Machine-learning estimates, not calculations

At the ML-estimated r2SCAN+rVV10 level, Pm-3m CoAl(100) on P4/mmm MnIr(101) shows a work of separation of 5.3 J/m².